Estimates, from a fitted model

Columns: ML-estimated elastic stiffness constant C12 [gigapascals]; ML-estimated volume modulus [GPa]; ML-estimated volume per atom [Å³]; ML-estimated coefficient of thermal conductivity [W/(m K)]
F₉GaMg₃, 75, 95, 11.11, 7.1
LiKSeO₄, 23, 28.0, 15.48, 1.61
Ir₂₃C₆, 240, 362, 12.65, 46.0
K2AgBiCl6, 21, 25.4, 29.3, 0.422
Ni3P2, 150, 178, 11.66, 20.2
Ga₀.₃₇Si₀.₆₃, 44, 77, 18.65, 17.6
CoFeAs, 100, 136, 12.66, 4.59
CuHf, 110, 123, 16.91, 29.3
Ru₂Ca, 110, 146, 17.86, 17.6
SmO₃, 80, 116, 12.77, 2.44
Cl₅Si₃, 6.2, 10.3, 28.4, 3.04
SmSbO₄, 74, 157, 13.16, 5.2
GeC, 110, 198, 11.92, 536
Fe₀.₀₉Ni₀.₉₁, 140, 189, 11.00, 95
Zn₈Cu₄.₉₂Fe₀.₀₈, 80, 121, 13.35, 59
Co₀.₆₃SiRu₀.₃₇ (P2₁3, no. 198), 140, 212, 11.67, 6.3
LaC₆, 100, 137, 10.89, 29.2
Cu₀.₀₅₉₈Zn₀.₂₃₉₂Mg₂.₆₆₆O₄, 90, 141, 9.95, 7.8
Cr0.76Ru0.24, 130, 218, 12.63, 12.9
Si₂₅P₉, 41, 73, 19.16, 18.2
TaS, 120, 191, 15.57, 25.2
FeSiRuO₅, 130, 166, 10.76, 5.5
LuSbO₄, 80, 171, 12.15, 5.2
AlNi₂Co, 150, 170, 11.52, 65
As₀.₉₂P₀.₀₈, 31, 36.9, 22.4, 3.59
RuRb₂F₆, 18, 23.9, 16.58, 1.27
Cs2KBiBr6, 10, 14.1, 39.8, 0.308
Sn0.99Ge0.01Se, 10, 33.0, 26.7, 1.47
LiClO₃, 16, 27.4, 12.67, 1.71
V₀.₈₈Cr₀.₁₂, 130, 166, 13.52, 30.0
Co₄Al₈Hf, 73, 142, 13.86, 19.2
YRh₃, 140, 164, 16.57, 24.4